Surrogate-model predictions

[ML-predicted HSE06] zircon-type HfSiO₄, defect pair of Mn incorporated on the Si sublattice and Zn incorporated on the Si sublattice (remark: shallow levels aren't counted): (0/+1) charge transition level above the VBM = 1.18 eV
[ML-predicted HSE06] zinc blende GaAs, defect pair of F incorporated on the As sublattice and a vacancy on the As sublattice (remark: shallow levels aren't counted): (-1/0) charge transition level above the VBM = 0.95 eV
[estimated HSE06] β-Ga₂O₃ (C2/m), defect pair of Mg incorporated on the Ga sublattice and Nb incorporated on the Ga sublattice (remark: shallow levels aren't counted): (-1/0) charge transition level above the VBM = 4.05 eV
[ML-estimated HSE06] 2H-AlN, defect pair of O incorporated on the N sublattice and Se incorporated on the N sublattice (remark: shallow levels aren't counted): (0/+2) charge transition level above the VBM = 4.29 eV
[ML-HSE06] tetragonal SrTiO₃, defect pair of Si incorporated on the Ti sublattice and W incorporated on the Ti sublattice (remark: shallow levels aren't counted): (+1/+2) charge transition level above the VBM = 3.05 eV
[ML-predicted HSE06] ferroelectric orthorhombic HfO₂, defect pair of P incorporated on the O sublattice and Sn incorporated on the Hf sublattice (remark: shallow levels aren't counted): (-3/-1) charge transition level above the VBM = 4.97 eV
[surrogate HSE06] alpha-quartz SiO₂ (P3₂21), defect pair of Se incorporated on the O sublattice and interstitial O (remark: shallow levels aren't counted): (-2/0) charge transition level above the VBM = 5.15 eV
[ML-estimated HSE06] HfZrO4 (Pc), C on O's site next to Zn on Zr's site, an ordered alloy (remark: shallow levels aren't counted): (+4/+5) charge transition level above the VBM = 0.1 eV
[estimated HSE06] 3C-SiC, defect pair of H in an interstitial position and vanadium in an interstitial position (remark: shallow levels aren't counted): (0/+1) charge transition level above the VBM = 1.73 eV
[estimated HSE06] wurtzite GaN, defect pair of Ca incorporated on the Ga sublattice and Zr incorporated on the Ga sublattice (remark: shallow levels aren't counted): (0/+1) charge transition level above the VBM = 0.15 eV
[ML-predicted HSE06] orthorhombic Si₂N₂O (Cmc2₁), defect pair of Cd incorporated on the Si sublattice and Na incorporated on the Si sublattice (remark: shallow levels aren't counted): (-3/-2) charge transition level above the VBM = 3.03 eV
[ML-predicted HSE06] baddeleyite (ZrO₂), defect pair of Ca incorporated on the Zr sublattice and interstitial O (remark: shallow levels aren't counted): (-4/-2) charge transition level above the VBM = 2.89 eV